The numbers that follow are not calculations or measurements: all are machine-learned estimates of what the specified method would give. Some random noise has been added.

What does surrogate HSE06 give for the E_bind (isolated defects minus complex) for neutral pair from neutral constituents of F on Si's site next to Zn on Ge's site in zinc-blende SiGe (F-43m, an ordered alloy)? 1.8 eV.
Note on antimony incorporated on the silicon sublattice complexed with chromium incorporated on the germanium sublattice (Sb_Si–Cr_Ge) in zinc blende SiGe (ordered arrangement of the alloy atoms): binding energy (positive if they attract) (between neutral defects) with surrogate HSE06 is about 1.6 eV.
The surrogate HSE06 binding energy (positive if they attract) (between neutral defects) for the ($\mathrm{Ag_{Ge}}$ + $\mathrm{Ni_{Si}}$) complex in zinc-blende GeSi (an ordered alloy) is 0.3 eV.
When an interstitial niobium atom added to a vacant site bordered by three Bi in substitutional positions in diamond-cubic Ge (Fd-3m) is treated with surrogate HSE06, the sequential binding energy (energy with which the preformed neutral cluster holds one further neutral interstitial) is 1.1 eV.
Within surrogate HSE06, the trapping energy (energy released when the neutral cluster binds one more neutral interstitial) for a dopant-vacancy complex of composition AsV in diamond-cubic Ge (Fd-3m) with the C_i defect attached comes to about 3.5 eV.
The surrogate HSE06 result for the binding energy (positive if they attract) (between neutral defects) of the complex formed by Ti on a lattice site and Cu at an interstitial site (Ti_Ge–Cu_i) in germanium (Ge) is 1.2 eV.
For reference, the surrogate HSE06 Eb (isolated defects minus complex) for neutral pair from neutral constituents for a vanadium interstitial defect next to Ga substituting for Ge in zinc-blende GeSi (alloy in an ordered configuration) is about 1.2 eV.
Surrogate HSE06 predicts the incremental interstitial binding energy for the dopant-decorated vacancy Te2V in α-germanium after capturing one hydrogen atom in an interstitial position (remark: all defects neutral) to be 1.9 eV.
For substitutional In complexed with a vanadium interstitial defect in Si-I, surrogate HSE06 gives the binding energy Eb (neutral defects, positive if bound) as 1.30 eV.
Surrogate HSE06 E<sub>bind</sub> for neutral pair from neutral constituents (isolated defects minus complex) for In on Si's site next to W on Si's site in zinc-blende SiGe (F-43m, an ordered alloy): 0.25 eV.
Q: What is the surrogate HSE06 E_bind for neutral defects (positive = bound) for the Mn(Ge)-Cr(i) associate in diamond-cubic Ge (Fd-3m, No. 227)? A: about 2.64 eV.
The binding energy (positive if they attract) (between neutral defects) that surrogate HSE06 assigns to Y on Ge's site next to interstitial S in zinc-blende SiGe (F-43m, an ordered alloy) is about 2.61 eV.
For the complex formed by interstitial copper and interstitial ruthenium in silicon-I, surrogate HSE06 gives the binding energy (positive if they attract) (between neutral defects) as 0.7 eV.
